Machine-learning estimates, not calculations

We ran ML-predicted r2SCAN+rVV10 on the SrCO3 (100)/InF3 (01-12) interface and found that its work of separation W_sep is 1.06 J m-2.